{"compound": "CrLaO₆Sb", "space_group": "Pbcn", "method": "ML-r2SCAN", "formation energy [eV/atom]": -2.44}